Neural-network predictions for possibly hypothetical materials (not simulated directly).

[ML-r2SCAN on a learned potential's paths] ScSb [Cmcm], Sb interstitial migration, path: the easiest: E_mig = 0.38 eV
[ML-r2SCAN on a learned potential's paths] CaZnOSe [P6_3mc], Ca vacancy diffusion, ion charge: 2, path: the easiest: E_mig = 1.33 eV
[ML-r2SCAN on a learned potential's paths] Al2S3 [Ia-3], S vacancy diffusion, ion charge: -2, path: the easiest: E_mig = 1.38 eV
[ML-HSE06 on a learned potential's paths] Ca3Al2O6 [I4/mmm], Ca interstitial migration, ion charge: 2, path: the easiest: E_mig = 0.67 eV